Within ML-DFT (r2SCAN), O₈Th₃Zr in P3̄m1 (remark: without LO-TO splitting) is found to have a maximum zone-center phonon frequency (no LO-TO splitting) of 624 1/cm.

Within ML-DFT (r2SCAN), BaBiO₆TeTl in P1̄ (remark: without LO-TO splitting) is found to have a maximum zone-center phonon frequency (no LO-TO splitting) of 688 1/cm.

MgS2O7 in P42/n was studied in ML-DFT (r2SCAN) (remark: without LO-TO splitting), where its maximum zone-center phonon frequency (no LO-TO splitting) equals 1336 1/cm.

Within ML-DFT (r2SCAN), CrOScTe₂ in C2/m (remark: without LO-TO splitting) is found to have a maximum zone-center phonon frequency (no LO-TO splitting) of 484 1/cm.